Machine-learning estimates, not calculations

Within ML-HSE06, As on Si's site next to C on Ge's site in zinc-blende SiGe (F-43m) (an ordered alloy) is found to have a pair binding energy (positive = bound) for neutral pair from neutral constituents of 0.16 eV.
Within ML-predicted HSE06, C on Ga's site next to F on N's site in wurtzite GaN (P63mc) is found to have a pair binding energy (positive = bound) for (C_Ga–F_N)^{3+} formed from C_Ga^{+} + F_N^{2+} of 0.68 eV.
The As–C complex (As_Ga–C_O) in β-Ga2O3 was studied in surrogate HSE06, where its pair binding energy (positive = bound) for (As_Ga–C_O)^{2-} formed from As_Ga^{0} + C_O^{2-} equals 1.14 eV.
Within ML-estimated HSE06, the Se–Hf complex (Se_O–Hf_i) in ordered Hf0.5Zr0.5O2 (Pc, #7) (an ordered alloy) is found to have a pair binding energy (positive = bound) for (Se_O–Hf_i)^{8+} formed from Se_O^{4+} + Hf_i^{4+} of -1.81 eV.
Within ML-HSE06, Ti on Ga's site next to a vacancy of As in CuAu-I ordered InGaAs2 (P-4m2) (an ordered alloy) is found to have a pair binding energy (positive = bound) for (Ti_Ga–V_As)^{0} formed from Ti_Ga^{+} + V_As^{+} + 2 e⁻ of 0.16 eV.
The Br–Be complex (Br_P–Be_i) in GaP was studied in ML-predicted HSE06, where its pair binding energy (positive = bound) for (Br_P–Be_i)^{2+} formed from Br_P^{2+} + Be_i^{0} equals 0.56 eV.
Within surrogate HSE06, the C–La complex (C_N–La_Si) in sinoite (Si2N2O) is found to have a pair binding energy (positive = bound) for neutral pair from neutral constituents of 0.69 eV.
Ag on In's site next to interstitial Fe in zinc-blende InP (F-43m) was studied in ML-HSE06, where its pair binding energy (positive = bound) for (Ag_In–Fe_i)^{-} formed from Ag_In^{2-} + Fe_i^{+} equals 0.99 eV.